Provenance: each value below was estimated by a machine-learned model emulating the named method, and none was calculated or measured. Some random noise has been added.

As for a complex of the N interstitial and the F-on-O substitution at nearest-neighbour separation in rock-salt MgO, the pair binding energy (energy of the isolated neutral defects minus that of the neutral pair) with surrogate HSE06 comes out at 4.2 eV.
System: an extra Zn atom between lattice sites and one Cu atom in an interstitial position on neighbouring sites in Ge (Fd-3m); functional: surrogate HSE06; defect binding energy (pair and separate parts all uncharged, positive means bound): 1.1 eV.
The segregation energy (negative when the best interface site is more stable than a site inside the semiconductor) obtained with surrogate r2SCAN for interstitial Pt at an interface site in the TaRh3 (relaxed from COD 1537859)/Si(110) stack (remark: an idealized interface) is -1.6 eV.
We consider YOF(0001) (rhombohedral oxyfluoride structure) covered first with a sheet density of 1.2e15 H atoms per cm² and then with RuAl(110) (remark: this method failed a lab check: a work of adhesion's change between two substrates), for which the surrogate r2SCAN+rVV10 impurity-modified work of separation is about 0.3 J/m2.
Surrogate r2SCAN puts the segregation energy (final minus initial energy as the dopant leaves the semiconductor interior for the best interface site) for substitutional Al on the Si site at the junction of TiNi2Ga and SiGe(001) (remark: an idealized interface) at -1.26 eV.
Estimated dopant segregation energy (best interface site relative to the semiconductor interior, negative if the interface is preferred) for one Te atom in place of a host Si atom at the boundary between Si(111) and a film of CrGe (FeSi type) (remark: an idealized interface) (surrogate r2SCAN): -1.8 eV.
What does surrogate r2SCAN+rVV10 give for the work of separation after relaxation of Cu(111) on MoSi-ended A15-type Mo3Si(001) with a sheet density of 7.4e14 H atoms per cm² trapped beneath the film (remark: this method has passed no lab check, and failed one on pairs that react)? about 2.6 J/m2.
